Estimates for ideal, clean interfaces

ZrSiS (001)/ErSb (100) junction by ML-estimated r2SCAN+rVV10 => ideal work of separation 0.6 J m⁻²
R3m NiS(11-20) on Amm2 BaTiO3(010) by ML-estimated r2SCAN+rVV10 (remark: this method failed a lab check: work of separation) => ideal work of separation 0.6 J m⁻²
K (110)/LaInO3 (010) (orthorhombic perovskite type) by ML-estimated r2SCAN+rVV10 (remark: this method failed a lab check: a work of adhesion's change between two substrates) => ideal work of separation 2.2 J m⁻²
Sc2C (01-11)/V3Si (100) junction by ML-estimated r2SCAN+rVV10 => ideal work of separation 3.1 J m⁻²
I4/mmm Hf3Te2(001) on I4/mmm TiAl3(112) by ML-estimated r2SCAN+rVV10 => ideal work of separation 0.8 J m⁻²
Ag (100)/Sr3SnO (110) junction by ML-estimated r2SCAN+rVV10 => ideal work of separation 1.1 J m⁻²
Mg (0001)/PrScO3 (001) junction by ML-estimated r2SCAN+rVV10 (remark: this method failed a lab check: work of separation) => ideal work of separation 1 J m⁻²
ZrH2 (101)/RuAl (100) junction by ML-estimated r2SCAN+rVV10 => ideal work of separation 4.6 J m⁻²